Estimated by a model fitted to DFT

We ran ML-r2SCAN+rVV10 on a CuAu-I-type MnPt(101)/trigonal Ti2O(10-10) stack and found that its work of separation is 4.22 J/m².

We ran ML-r2SCAN+rVV10 on a tetragonal ScVO4(101)/cubic ZnSe(100) stack and found that its work of separation is 0.79 J/m².

We ran ML-r2SCAN+rVV10 on a cubic HfRu(110)/cubic NaF(100) stack (remark: this method failed a lab check: work of separation) and found that its work of separation is 0.78 J/m².

We ran ML-r2SCAN+rVV10 on V(110) on GaN(11−20) (wurtzite structure) (remark: this method failed its lab check) and found that its work of separation is 3.43 J/m².

When a tetragonal YSi2(001)/tetragonal Sr2ZnN2(001) stack is calculated with ML-r2SCAN+rVV10 (remark: this method failed a lab check: work of separation), the work of separation is 1.83 J/m².

When matlockite-type LaOBr(001) covered by Hf(0001) is calculated with ML-r2SCAN+rVV10 (remark: this method failed a lab check: a work of adhesion's change between two substrates), the work of separation is 0.62 J/m².

When an orthorhombic TaNi3(100)/L12 Ni3Si(110) stack is calculated with ML-r2SCAN+rVV10, the work of separation is 4.47 J/m².

We ran ML-r2SCAN+rVV10 on Pm-3m Ti3AlC(100) on P4/mmm Sr2Nb5O9(001) and found that its work of separation is 3.53 J/m².

We ran ML-r2SCAN+rVV10 on a cubic HfW2(100)/tetragonal BaNb7O9(001) stack and found that its work of separation is 2.36 J/m².

We ran ML-r2SCAN+rVV10 on a cubic Pd16S7(110)/orthorhombic Pd2B(010) stack and found that its work of separation is 3.28 J/m².

When Pm-3m SrTl(111) on R-3m Al4C3(0001) is calculated with ML-r2SCAN+rVV10 (remark: this method failed a lab check: work of separation), the work of separation is 0.97 J/m².

When P4/nmm ZrSiSe(001) on Fm-3m Au(110) is calculated with ML-r2SCAN+rVV10, the work of separation is 0.89 J/m².

When an α-Al(100)/cubic BaTe(100) stack is calculated with ML-r2SCAN+rVV10 (remark: this method failed a lab check: work of separation), the work of separation is 0.52 J/m².

We ran ML-r2SCAN+rVV10 on a cubic BaMoO3(110)/trigonal Ti2O(01-11) stack and found that its work of separation is 2.33 J/m².

We ran ML-r2SCAN+rVV10 on a face-centered cubic Ni(100)/D88 Ti5Si3(10-11) stack and found that its work of separation is 4.62 J/m².

We ran ML-r2SCAN+rVV10 on a B2 YbIn(100)/body-centered cubic V(111) stack and found that its work of separation is 3.37 J/m².